{"formula": "triclinic CuTeCl5", "sg": "P-1, #2", "xc": "ML-r2SCAN+U+rVV10", "gap to the next-higher conduction band in the same spin channel [eV]": 0.15}
{"formula": "triclinic MnTlMoPbCl10", "sg": "P-1, #2", "xc": "ML-r2SCAN+U+rVV10", "gap to the next-higher conduction band in the same spin channel [eV]": 1.31}
{"formula": "Sr3Ce2PuN6", "sg": "C2/m", "xc": "ML-r2SCAN", "gap to the next-higher conduction band in the same spin channel [eV]": 0.01}
{"formula": "monoclinic Na2Fe3(AsO4)3", "sg": "C2/c, #15", "xc": "ML-r2SCAN+U", "gap to the next-higher conduction band in the same spin channel [eV]": 0.02}
{"formula": "tetragonal C4H16Cl2As8NiS4", "sg": "I4, #79", "xc": "ML-r2SCAN+rVV10", "gap to the next-higher conduction band in the same spin channel [eV]": 0.08}
{"formula": "Y2Fe2O3S2", "sg": "P212121", "xc": "ML-r2SCAN", "gap to the next-higher conduction band in the same spin channel [eV]": 0.02}
{"formula": "hexagonal Li2Hf2CoN2O11", "sg": "P63mc, #186", "xc": "ML-r2SCAN+U", "gap to the next-higher conduction band in the same spin channel [eV]": 0.02}
{"formula": "triclinic Se22H24CuW4O4", "sg": "P-1, #2", "xc": "ML-r2SCAN+rVV10", "gap to the next-higher conduction band in the same spin channel [eV]": 0.55}
{"formula": "tetragonal Sr2MoSnO6 (strontium molybdenum tin oxide)", "sg": "P4/mmm, #123", "xc": "ML-r2SCAN+U", "gap to the next-higher conduction band in the same spin channel [eV]": 0.59}
{"formula": "C14H12CoN8S2", "sg": "C2/c", "xc": "ML-r2SCAN+rVV10", "gap to the next-higher conduction band in the same spin channel [eV]": 0.05}
{"formula": "orthorhombic P2VO2(BO3)", "sg": "Pbam, #55", "xc": "ML-r2SCAN+U", "gap to the next-higher conduction band in the same spin channel [eV]": 0.02}
{"formula": "Fr2LiCrF6", "sg": "P-3m1", "xc": "ML-r2SCAN+U", "gap to the next-higher conduction band in the same spin channel [eV]": 0.00}
{"formula": "monoclinic Zn5Co2O8 (zinc cobalt oxide)", "sg": "Cm, #8", "xc": "ML-r2SCAN+U", "gap to the next-higher conduction band in the same spin channel [eV]": 0.05}
{"formula": "tetragonal LiNiScF6 (lithium nickel scandium fluoride)", "sg": "P42nm, #102", "xc": "ML-r2SCAN+U", "gap to the next-higher conduction band in the same spin channel [eV]": 0.01}
{"formula": "Ag6Mn2V4O15", "sg": "P2/c", "xc": "ML-r2SCAN+U", "gap to the next-higher conduction band in the same spin channel [eV]": 0.04}
{"formula": "monoclinic Ru2Br3Cl3", "sg": "Pm, #6", "xc": "ML-r2SCAN+U+rVV10", "gap to the next-higher conduction band in the same spin channel [eV]": 0.05}